Crystal & Space group & Case & Functional & Remark & Transition level above valence band (0/-1) [eV] \\
\hline
SrLaInO4 & Pca21 & Mg on In's site & ML-r2SCAN with HSE06 band edges & further charges may be stable & 0.93 \\
In2CuSi2N5 & Cmc2_1, orthorhombic & C substitutional on N & ML-DFT-HSE06 & further charges may be stable & 0.81 \\
BeLiN & P2_1/c, monoclinic & Ni substitutional on Li & ML-DFT-HSE06 & further charges may be stable & 3.52 \\
CdCa5O6 & C2/m, monoclinic & Li substitutional on Ca & ML-r2SCAN with HSE06 band edges & further charges may be stable & 0.81 \\
strontium molybdate & I4_1/a, tetragonal & C substitutional on O & ML-DFT-HSE06 & further charges may be stable & 3.89 \\
VSrSF & P4/nmm, tetragonal & Si substitutional on vanadium & ML-r2SCAN with HSE06 band edges & further charges may be stable & 1.15 \\
silicon disulfide & P2_1/c, monoclinic & Cl substitutional on S & ML-DD-RSH-CAM & further charges may be stable & 3.48 \\
GaAl3Sc3YO12 & Pm, monoclinic & Zr substitutional on Ga & ML-r2SCAN with HSE06 band edges & further charges may be stable & 5.73 \\